# Machine-learning estimates for materials that may not exist

[ML-r²SCAN with hybrid band edges] amorphous Nb0.9Sm0.1O1.75N0.44 on 4H-SiC (remark: a learned potential made the glass; this method failed a lab check; 4f levels left out): conduction-edge offset (insulator minus the semiconductor) = -0.6 eV
[ML-r²SCAN with hybrid band edges] Si0.9B0.1O1.95 on a 4H-SiC substrate (remark: a learned potential made the glass; this method failed a lab check): conduction-edge offset (insulator minus the semiconductor) = 3.2 eV
[ML-r²SCAN with hybrid band edges] In2Si2O7 on a Si substrate (remark: a learned potential made the glass; this method failed a lab check): conduction-edge offset (insulator minus the semiconductor) = -0.1 eV
[ML-r²SCAN with hybrid band edges] amorphous Nb2Sr2O7 on Si (remark: a learned potential made the glass; this method failed a lab check): conduction-edge offset (insulator minus the semiconductor) = 0.9 eV